{"compound": "rhombohedral KHfSc3Ge3O13", "space_group": "R-3m", "system": "Hf–Ge exchange defect, charge: 0", "method": "ML-DFT-r2SCAN", "energy cost of swapping two nearby atoms [eV]": 1.7}